These calculated values have been blurred a little, so none is exact.

Q: What is the approximate r2SCAN meta-GGA lowest calculated energy vs. the NN pair (charge -2, separation 4.62 Å) for a lanthanum–nitrogen defect pair (La_Zr–N_O) in monoclinic ordered Hf0.5Zr0.5O2 (Pc, #7, atomically ordered alloy)? A: -0.16 eV.
The approximate r2SCAN meta-GGA value of the lowest calculated energy vs. the NN pair (charge +2, separation 4.81 Å) for a hafnium–vacancy defect pair (Hf_Zr–V_O) in m-O2Zr is about 0.2 eV.
Property: lowest calculated energy vs. the NN pair (charge +1, separation 4.01 Å); system: a gallium–sulfur defect pair (Ga_Ge–S_Ge) in Ge; approximate r2SCAN meta-GGA value: 0.65 eV.
For the lowest calculated energy vs. the NN pair (charge +2, separation 3.08 Å) of a hafnium–sulfur defect pair (Hf_Al–S_N) in AlN, approximate r2SCAN meta-GGA yields -0.51 eV.
With exchange and correlation described by approximate r2SCAN meta-GGA, the lowest calculated energy vs. the NN pair (charge +4, separation 5.37 Å) for an oxygen divacancy (V_O–V_O) in rhombohedral perovskite AlLaO3 is about 0.20 eV.
When a fluorine–phosphorus defect pair (F_C–P_C) in 4H-CSi (P63mc, #186) (remark: F_C–P_C(+4) may not be converged) is treated with approximate r2SCAN meta-GGA, the lowest calculated energy vs. the NN pair (charge +4, separation 4.35 Å) is about -0.33 eV.
If you need the lowest calculated energy vs. the NN pair (charge -1, separation 4.83 Å) for a carbon–fluorine defect pair (C_O–F_O) in ferroelectric orthorhombic HfO2, approximate r2SCAN meta-GGA gives about 0.18 eV.
Going by approximate r2SCAN meta-GGA, the lowest calculated energy vs. the NN pair (charge 0, separation 4.77 Å) for an oxygen–vacancy defect pair (O_S–V_S) in 2H-MoS2 should be about 0.01 eV.
This section concerns an aluminum–magnesium defect pair (Al_Si–Mg_Si) in beta-N4Si3, whose lowest calculated energy vs. the NN pair (charge -3, separation 3.89 Å) in approximate r2SCAN meta-GGA is about -0.82 eV.
Approximate r2SCAN meta-GGA | an aluminum–germanium defect pair (Al_Si–Ge_Si) in Si | lowest calculated energy vs. the NN pair (charge -1, separation 5.45 Å) | about 0.1 eV
Applied to a gallium–nitrogen defect pair (Ga_As–N_As) in AsGa, approximate r2SCAN meta-GGA gives the lowest calculated energy vs. the NN pair (charge -2, separation 5.67 Å) as 0.04 eV.
The lowest calculated energy vs. the NN pair (charge +2, separation 4.91 Å) for Ti on Zr's site next to a vacancy of O in monoclinic ZrO2 (P21/c), according to approximate r2SCAN meta-GGA, is 0.3 eV.
We report the approximate r2SCAN meta-GGA lowest calculated energy vs. the NN pair (charge -1, separation 4.63 Å) for a hafnium–nitrogen defect pair (Hf_Zr–N_O) in monoclinic O2Zr (P21/c, #14) as about 0.14 eV.
Next is an yttrium–vacancy defect pair (Y_Hf–V_O) in baddeleyite-type HfO2, where approximate r2SCAN meta-GGA puts the lowest calculated energy vs. the NN pair (charge +1, separation 3.57 Å) at 0.1 eV.
For reference, the approximate r2SCAN meta-GGA lowest calculated energy vs. the NN pair (charge -2, separation 4.02 Å) for a lanthanum–nitrogen defect pair (La_Hf–N_O) in baddeleyite-type HfO2 is -0.34 eV.
System: a germanium–strontium defect pair (Ge_Zr–Sr_Zr) in monoclinic O2Zr (P21/c, #14); functional: approximate r2SCAN meta-GGA; lowest calculated energy vs. the NN pair (charge -2, separation 4.56 Å): 0.53 eV.
The predicted lowest calculated energy vs. the NN pair (charge +1, separation 3.73 Å) for In on Ga's site next to O on N's site in wurtzite GaN (P63mc), using approximate r2SCAN meta-GGA, is about 0.5 eV.
We consider Al on Mg's site next to N on O's site in MgO (Fm-3m), for which the approximate r2SCAN meta-GGA lowest calculated energy vs. the NN pair (charge 0, separation 3.64 Å) is 0.7 eV.
